{"formula": "BaSrIrGe", "sg": "R3m, No. 160", "xc": "ML-r2SCAN+rVV10", "shear modulus [GPa]": 8}
{"formula": "Ba6Fe4GeTe2O12", "sg": "P4/mmm, No. 123", "xc": "ML-r2SCAN", "shear modulus [GPa]": 47}
{"formula": "La4Cu2NiPd2Pt7", "sg": "Amm2, No. 38", "xc": "ML-r2SCAN", "shear modulus [GPa]": 51}
{"formula": "NiAl3V4O16", "sg": "P1", "xc": "ML-r2SCAN+U", "shear modulus [GPa]": 65}
{"formula": "CaCu5O6", "sg": "P42/mmc", "xc": "ML-r2SCAN+U+rVV10", "shear modulus [GPa]": 40}
{"formula": "La2PdZn4Al3", "sg": "P-4m2, No. 115", "xc": "ML-r2SCAN", "shear modulus [GPa]": 35}
{"formula": "Hf2GeAsTe2", "sg": "P-4m2, No. 115", "xc": "ML-r2SCAN", "shear modulus [GPa]": 29}
{"formula": "Sn3Pt4", "sg": "Cmmm, No. 65", "xc": "ML-r2SCAN", "shear modulus [GPa]": 46}